Machine-learning estimates for real and hypothetical materials (not first-principles results).

With ML-r2SCAN, we obtain for Ti2Zn5IrPd2Rh2 [I-4m2] (remark: without LO-TO splitting) a highest Γ-point phonon frequency of 269 cm⁻¹.